Approximate values: calculated results with some random noise added.

The approximate r2SCAN+rVV10 value of the work of separation for a CsCl-type HoHg (110)/α-GaGeTe (0001) stack (remark: this method failed a lab check: work of separation) is 0.78 J/m².
Checked the approximate r2SCAN+rVV10 work of separation for an orthorhombic Cu<sub>2</sub>SnTe<sub>3</sub> (121)/monoclinic SrGa<sub>4</sub>O<sub>7</sub> (100) stack (remark: this method failed a lab check: work of separation) and got about 1.19 J/m².
Based on approximate r2SCAN+rVV10, the work of separation for a C15 YPt<sub>2</sub> (100)/fcc Co (100) stack is estimated at about 3.00 J/m².
At the approximate r2SCAN+rVV10 level, the work of separation for Pnma Sb2Se3(100) on F-43m CdS(110) is about 0.54 J/m².
Within the approximate r2SCAN+rVV10 approximation, the work of separation for Tl (0001) deposited on Mo<sub>2</sub>C (110) (ζ-Fe2N type) takes the value 2.24 J/m².
Based on approximate r2SCAN+rVV10, the work of separation for Cm AlGa3N4(010) [wurtzite (11-20)] on Cm InGa3N4(010) [wurtzite (11-20)] is estimated at about 3.83 J/m².
For R-3m CaCN2(01-12) on P63mc GaN(11-20), the work of separation at the approximate r2SCAN+rVV10 level of theory is 0.65 J/m².
The predicted work of separation for Pnma CaTiO3(001) on I-42d CuInS2(110), using approximate r2SCAN+rVV10, is about 0.25 J/m².
We consider P4/nmm HfSiS(001) on Pnma ThS2(001) (remark: this method failed a lab check: work of separation), for which the approximate r2SCAN+rVV10 work of separation is about 0.6 J/m².
The table lists the approximate r2SCAN+rVV10 work of separation for a hexagonal MoN (11-20)/orthorhombic Ag<sub>2</sub>SO<sub>4</sub> (001) stack (remark: this method failed a lab check: work of separation) as about 1.9 J/m².
Within the approximate r2SCAN+rVV10 approximation, the work of separation for a cubic MgTe<sub>2</sub> (100)/tetragonal Cu<sub>2</sub>HgSiTe<sub>4</sub> (110) stack takes the value 0.1 J/m².
Checked the approximate r2SCAN+rVV10 work of separation for a rhombohedral RbSmS<sub>2</sub> (11-20)/orthorhombic YCuS<sub>2</sub> (001) stack and got about 0.38 J/m².
